Surrogate-model predictions

Q: What does ML-r²SCAN+rVV10 give for a fcc Rh(111)/rhombohedral AlF3(10-14) stack (remark: this method failed a lab check: work of separation)?
A: The work of separation is 0.5 J/m².

Q: What does ML-r²SCAN+rVV10 give for a monoclinic Pt3Si(11-1)/hexagonal Co(0001) stack?
A: The work of separation is 3.8 J/m².